amorphous La0.39Si0.39Mg0.22O0.08N1.01 by ML-r2SCAN with HSE06's shift (remark: a learned potential made the glass; this method failed a lab check) → estimated Tauc optical gap 3.23 eV
GeO2 (space group Pbcn, orthorhombic), carbon-on-oxygen substitution by ML-DD-RSH-CAM (remark: further charges may be stable) → trap level E_t − E_v (+/0) 3.16 eV
Ag2ZnSiTe2Se2 (space group Pmmm, orthorhombic) by ML-r2SCAN+rVV10 → shear modulus G 15.3 GPa
CsBS2 (space group C2, monoclinic) by ML-r2SCAN+rVV10 → incompressibility 17.2 GPa